At the ML-r2SCAN with hybrid band edges level, the a-SiO0.44N1.04–Si interface (remark: a learned potential made the glass; this method failed a lab check) shows a conduction-band offset ΔEc (Si1O0.44N1.04 relative to Si) of 2.10 eV.
At the ML-hybrid DFT (HSE06) level, an interstitial H atom (H_i) in TmCuTe2 (R-3m) (remark: further charges may be stable; 4f levels left out) shows a trap level Et − Ev (0/+) of 0.18 eV.
At the ML-r2SCAN+rVV10 with HSE06 band edges level, Au on S's site in Mg2Cd3TeS4 (P21) (in the growth that favours it most) (remark: further charges may be stable) shows a formation energy ΔEf with the Fermi level at the center of the bandgap of 1.84 eV.
At the ML-DFT (r2SCAN) level, Ba2SrGa2O6 (I4/mmm) shows an effective mass of holes of 1.29 m₀.